Surrogate-model predictions

Crystal; Theory; Remark; Result
P213 RuSi(100) on Cmcm SnSe(010); estimated r²SCAN+rVV10; -; ideal work of separation (W_sep) 1.4 J/m²
cubic Ir (110)/orthorhombic Ca₃SiO (100); estimated r²SCAN+rVV10; this method failed a lab check: work of separation; ideal work of separation (W_sep) 2.9 J/m²
P-AuBr (001)/cubic PbS (111); estimated r²SCAN+rVV10; -; ideal work of separation (W_sep) 0.2 J/m²
Ga (010) bonded to V-ended A15-structured V₃Si (001); estimated r²SCAN+rVV10; this method has passed no lab check, and failed one on pairs that react; separation work 3.5 J/m²
cementite-type Cr₃C (010)/orthorhombic InI (001); estimated r²SCAN+rVV10; this method failed a lab check: work of separation; ideal work of separation (W_sep) 1.8 J/m²
C2/m NbSb2(10-1) on Fm-3m YH2(111); estimated r²SCAN+rVV10; -; ideal work of separation (W_sep) 1.5 J/m²
trigonal GeO₂ (01-11)/hexagonal CdSe (11-20); estimated r²SCAN+rVV10; -; ideal work of separation (W_sep) 0.8 J/m²
MAX-phase V₂GaC (0001)/fluorite-type NiSi₂ (110); estimated r²SCAN+rVV10; -; ideal work of separation (W_sep) 4.4 J/m²